Estimates, from a fitted model

ML-estimated fundamental band gap [electron volts]
As0.13P0.87: 0.22
Li3BiO4: 2.90
BiBe2B5O11 (Pna2_1, #33): 4.25
B4.222C0.6N0.4: 2.30
Ca3V3ClO10: 3.00
CuCSNI0.0099F0.0001: 3.84
Cu2GeO2: 1.93
PtI2O6: 2.01